Estimated by a model fitted to DFT

According to ML-hybrid DFT (HSE06), F on O's site next to Mo on Hf's site in monoclinic HfO2 in P21/c (remark: shallow levels aren't counted) has a transition level above valence band (+3/+2) of 2.28 eV.

At the ML-hybrid DFT (HSE06) level, Be on Al's site next to Mo on Al's site in α-Al2O3 in R-3c (remark: shallow levels aren't counted) shows a transition level above valence band (+2/+1) of 2.16 eV.

At the ML-predicted hybrid DFT (HSE06) level, an interstitial C atom adjacent to an interstitial vanadium atom in silicon (remark: shallow levels aren't counted) shows a transition level above valence band (0/-1) of 1.06 eV.

At the ML-hybrid DFT (HSE06) level, a Ni–Ti defect pair (Ni_Zr–Ti_Zr) in monoclinic zirconia (remark: shallow levels aren't counted) shows a transition level above valence band (-1/-2) of 1.66 eV.